Throughout this document, values are a machine-learned model's estimates of what the named functional would produce, not calculations or measurements. Some random noise has been added.

For reference, the surrogate HSE06 incremental interstitial binding energy for the defect in silicon made by adding the Au interstitial to a complex of one vacancy and two C on adjoining lattice sites (remark: all defects neutral) is about 5.1 eV.
The value we adopt for the surrogate HSE06 defect binding energy (pair and separate parts all uncharged, positive means bound) of a single Sc atom replacing Ge in the first coordination shell of one Ni atom in place of a host Ge atom in SiGe (F-43m) is about 0.64 eV.
The surrogate HSE06 incremental binding energy (separate cluster and interstitial minus the combined complex, all neutral) for a vacant site bordered by four In in substitutional positions in Ge (Fd-3m) after capturing the vanadium interstitial is 1.8 eV.
The surrogate HSE06 value of the binding energy (drop in energy from two distant neutral defects to one neutral pair) for the Re_Ge substitutional defect and interstitial S on neighbouring sites in SiGe, ordered as zinc blende (the real alloy is random) is about 0.9 eV.
Surrogate HSE06 puts the incremental binding energy (separate cluster and interstitial minus the combined complex, all neutral) for the O_i defect attached to the dopant-decorated vacancy Si3V in germanium at 3.1 eV.
In the surrogate HSE06 description of the nearest-neighbour pair of an interstitial Pd atom and one Sb atom in place of a host Ge atom in germanium, the binding energy (neutral pair relative to its separate neutral parts, positive if bound) is 0.9 eV.
Surrogate HSE06 | interstitial Al and the Hf_Ge substitutional defect on neighbouring sites in germanium | binding energy (neutral pair relative to its separate neutral parts, positive if bound) | 2.8 eV
For the complex formed when an interstitial H atom joins the vacancy-centred AlV cluster in Si, the attachment energy (one extra neutral interstitial joining a neutral cluster, positive if bound) expected from surrogate HSE06 is about 2.2 eV.
Going by surrogate HSE06, the interstitial-to-cluster binding energy for one Li atom in an interstitial position added to a vacancy with three Bi on neighbouring lattice sites in Si (remark: all defects neutral) should be about 1.03 eV.
With the surrogate HSE06 functional, the interstitial trapping energy for a vacancy decorated with four Be on adjacent substitutional sites in Si after capturing the Na_i defect (remark: all defects neutral) works out to about 3.2 eV.
Entry for silicon containing the Ag_Si substitutional defect and interstitial Hf as nearest neighbours: surrogate HSE06 defect-pair binding energy (all species neutral, positive for attraction) = 1.97 eV.
Note on the Ni-on-Ge substitution adjacent to the O_Si substitutional defect in SiGe: binding energy (neutral pair relative to its separate neutral parts, positive if bound) with surrogate HSE06 is about 1.25 eV.
